Formula, Theory, Volumetric mass density [g/cm3]
Mg0.75Si0.25OxNy glass (N/(N+O) = 0.28), an ML model of a learned potential, 2.87
Si0.54Al0.46O1.77 glass, an ML model of a learned potential, 2.44
Y0.4Si0.37Al0.23O1.685 glass, an ML model of a learned potential, 3.68
amorphous Al52Si42Ti6 oxide, an ML model of a learned potential, 2.55
amorphous Al72Mg20Y8 oxide, an ML model of a learned potential, 3.14
Ga0.94Sc0.06O1.5 glass, an ML model of a learned potential, 4.26
As28Ga8S10Se54 glass, an ML model of a learned potential, 4.17
Se74Si14Te12 glass, an ML model of a learned potential, 3.94
As24Sb16Se49Te11 glass, an ML model of a learned potential, 4.80
As48S36Sb16 glass, an ML model of a learned potential, 4.00
Ge0.55Al0.28Sc0.17OxNy glass (N/(N+O) = 0.12), an ML model of a learned potential, 3.63
Si0.64Al0.36OxNy glass (N/(N+O) = 0.4), an ML model of a learned potential, 2.77
amorphous S21Ga6Te73, an ML model of a learned potential, 5.24
S49Si27Te24 glass, an ML model of a learned potential, 2.63
amorphous Mg48Si44Al8 oxide, an ML model of a learned potential, 2.64
As66S23Sb11 glass, an ML model of a learned potential, 4.30
amorphous Ga14Si18Te68, an ML model of a learned potential, 4.70
amorphous Sb9Ge21S70, an ML model of a learned potential, 2.72
As26Ge21Se53 glass, an ML model of a learned potential, 4.21
amorphous As33S15Se27Si25, an ML model of a learned potential, 3.18
As20Ga21Ge4S38Se17 glass, an ML model of a learned potential, 3.73
Ge0.74Mg0.15La0.11O1.795 glass, an ML model of a learned potential, 3.85
As21Ge30S39Si10 glass, an ML model of a learned potential, 3.39
As12Ge27Se33Te28 glass, an ML model of a learned potential, 4.68
amorphous Si59Ta29Sr12 oxide, an ML model of a learned potential, 4.04
As11Sb16Se73 glass, an ML model of a learned potential, 4.68
La0.49Ga0.47Ti0.04OxNy glass (N/(N+O) = 0.36), an ML model of a learned potential, 5.41
S7Sb24Se58Si11 glass, an ML model of a learned potential, 4.34
As18Ge36Si18Te28 glass, an ML model of a learned potential, 4.74
amorphous Si93Mg7 oxynitride with 17% N, an ML model of a learned potential, 2.42
amorphous As19Te23S58, an ML model of a learned potential, 3.56
amorphous Al53Ge47 oxynitride with 22% N, an ML model of a learned potential, 3.48